Q: What does ML-r²SCAN give for Cu$_{2}$HgGeTeS$_{3}$ [Cm]?
A: The centroid of the phonon DOS is 169 cm-1.

Q: What does ML-r²SCAN give for Mg$_{6}$Nb$_{2}$PN$_{9}$ [P$\bar{6}$]?
A: The centroid of the phonon DOS is 433 cm-1.

Q: What does ML-r2SCAN+rVV10 give for Li2CaGeTe3S [Cm]?
A: The centroid of the phonon DOS is 172 cm-1.

Task: estimate the ML-r²SCAN result for Be5TiN4 [P1].
Answer: centroid of the phonon DOS 577 cm-1

Task: estimate the ML-r²SCAN result for Ag$_{4}$ZnGe$_{2}$S$_{7}$ [Cc].
Answer: centroid of the phonon DOS 184 cm-1

Task: estimate the ML-r²SCAN result for Sr$_{2}$Mg$_{2}$As$_{2}$O [C2/m].
Answer: centroid of the phonon DOS 196 cm-1

Q: What does ML-r2SCAN+U give for NaScCl$_{4}$ [Imma]?
A: The centroid of the phonon DOS is 171 cm-1.

Task: estimate the ML-r²SCAN result for NaBaAlTeO$_{6}$ [F$\bar{4}$3m].
Answer: centroid of the phonon DOS 354 cm-1

Q: What does ML-r2SCAN+rVV10 give for Mg3Zn2CdSe6 [P1]?
A: The centroid of the phonon DOS is 168 cm-1.

Q: What does ML-r²SCAN give for Cu$_{2}$BeGeS$_{4}$ [I$\bar{4}$]?
A: The centroid of the phonon DOS is 258 cm-1.

Q: What does ML-r2SCAN+U give for YMnW$_{2}$O$_{8}$ [P1]?
A: The centroid of the phonon DOS is 361 cm-1.

Q: What does ML-r²SCAN give for Nb$_{2}$In$_{2}$N [P6$_{3}$/mmc]?
A: The centroid of the phonon DOS is 222 cm-1.

Task: estimate the ML-r²SCAN result for La3HoCu4Te4S4 [P-3m1].
Answer: centroid of the phonon DOS 137 cm-1

Task: estimate the ML-r²SCAN result for Sr$_{2}$MgScO$_{5}$ [Cmm2].
Answer: centroid of the phonon DOS 290 cm-1

Task: estimate the ML-r²SCAN result for Na2P2(C2O4)F6 [C2/c].
Answer: centroid of the phonon DOS 485 cm-1

Task: estimate the ML-r²SCAN result for Ba$_{2}$AgScO$_{4}$ [P4/mmm].
Answer: centroid of the phonon DOS 247 cm-1